Read every value below as a machine-learned estimate of what the stated method would give, not as a calculation or measurement. Some random noise has been added.

Result for a defect pair in fluorite CaF2 with a single Li atom replacing Ca next to a single Ti atom replacing Ca, ML-estimated HSE06 level, binding energy (separated minus paired, all defects neutral): 6.97 eV.
The predicted energy of segregation (dopant at the optimal interface site minus dopant in the semiconductor) for the La/Si(110) heterointerface hosting substitutional Bi on the Si site (remark: an idealized interface), using ML-estimated r2SCAN, is -1.7 eV.
For reference, the ML-estimated HSE06 neutral-state binding energy for a single P atom replacing Ge and the Co-on-Ge substitution on neighbouring sites in SiGe, ordered as zinc blende (the real alloy is random) is 1.6 eV.
Here the defect binding energy (pair and separate parts all uncharged, positive means bound) for the nearest-neighbour configuration of an added Co atom on top of the layer and one Si atom in place of a host Se atom in monolayer WSe2 is given by ML-estimated HSE06 as about 2.50 eV.
Using ML-estimated HSE06, we find that the defect binding energy (pair and separate parts all uncharged, positive means bound) for the nearest-neighbour pair of the N_S substitutional defect and Mn at an interstitial site in bulk 2H-MoS2 is about 2.2 eV.
In the ML-estimated r2SCAN description of TiGe2 on Si(111) with one Mn atom in an interstitial position at the interface (remark: an idealized interface), the interface segregation energy (referenced to the dopant inside the semiconductor, negative if the best interface site attracts it) is -1.8 eV.
